Sr15HgTeSe7S12 (P21/c)
functional: ML-r2SCAN+rVV10 shifted to the HSE06 gap
birefringence (λ = 589 nm): 0.13